Approximate values from a learned model.

ML-HSE06 run on BaO₂ (No. 43) finished: ε_s = 12.6
ML-r2SCAN+rVV10 run on GaC₂ (No. 191), (0001) surface plane finished: surface formation energy = 0.19 J m-2
ML-HSE06 + spin-orbit coupling run on Al₀.₉₃₇₅In₀.₀₆₂₅Sb–Ga₀.₅Al₀.₅Sb heterointerface, pseudomorphic on In₀.₀₆₂₅Ga₀.₉₃₇₅Sb(001) (remark: this method failed a lab check) finished: CBO (Al₀.₅Ga₀.₅Sb − In₀.₀₆₂₅Al₀.₉₃₇₅Sb) = -0.09 eV
ML-HSE06 + spin-orbit coupling run on In0.6875Ga0.3125As0.75P0.25/In0.1875Ga0.8125As0.1875Sb0.8125 on In0.75Al0.25As(001) (remark: this method failed a lab check) finished: VBO (In₀.₆₈₇₅Ga₀.₃₁₂₅As₀.₇₅P₀.₂₅ − In₀.₁₈₇₅Ga₀.₈₁₂₅As₀.₁₈₇₅Sb₀.₈₁₂₅) = -0.68 eV
ML-r2SCAN with HSE06 band edges run on SrSnTa2O7 (I-4m2), N on O's site, in the growth that favours it most (remark: further charges may be stable) finished: ΔH_f (E_F = E_VBM + E_g/2) = 1.73 eV
an ML model of a dielectric-dependent hybrid + spin-orbit coupling run on LaLuO₃–SrTiO₃ heterointerface, pseudomorphic on Ca₀.₅Pb₀.₅Hf₀.₂₅Sn₀.₇₅O₃(001) (remark: this method failed a lab check) finished: VBO (LaLuO₃ − SrTiO₃) = 0.06 eV
ML-r2SCAN+rVV10 run on MgHgSi₂P₄ (No. 47) finished: directionally averaged lattice thermal conductivity κ_l at 300 K for a monoisotopic composition (Peierls–Boltzmann equation, r2SCAN) = 6.5 W/m·K
ML-r2SCAN+U run on AgMn₃O₈ (No. 12) finished: modulus of elasticity in shear = 30.3 GPa